These calculated values have been blurred a little, so none is exact

approximate HSE gives aluminum on the silicon site complexed with nitrogen on the carbon site in 3C-SiC (F-43m, no. 216) (remark: Al_Si(0) may not be converged) a complex binding energy (EF at the VBM, energy released on pairing) of 1.01 eV.

approximate HSE predicts that carbon on the oxygen site complexed with a fluorine interstitial defect in m-HfO2 (remark: C_O–F_i(+3) can rearrange into a lower defect; C_O–F_i can rearrange into a lower defect; F_i can rearrange into a lower defect) has a complex binding energy (EF at midgap, energy released on pairing) of 2.03 eV.

approximate HSE gives tungsten on the hafnium site complexed with the oxygen vacancy in HfZrO4 (Pc, no. 7) (alloy with ordered site occupancy) a complex binding energy (W(Hf)′′ + V(O)^× -> (W(Hf)-V(O))′′, energy released on pairing) of 1.42 eV.

approximate HSE predicts that nitrogen on the oxygen site complexed with silicon on the hafnium site in hafnon (HfSiO4) has a complex binding energy (N(O)′ + Si(Hf)′ -> (N(O)-Si(Hf))′′, energy released on pairing) of 0.63 eV.